Estimated by a model fitted to DFT

According to surrogate r²SCAN+rVV10, P21/c MoO2(010) on R-3 La4Ti3O12(0001) (remark: this method failed a lab check: work of separation) has an ideal work of separation (W_sep) of 1.1 J m⁻².
According to surrogate r²SCAN+rVV10, the hexagonal Dy(0001)/orthorhombic Mo2C(010) interface has an ideal work of separation (W_sep) of 4 J m⁻².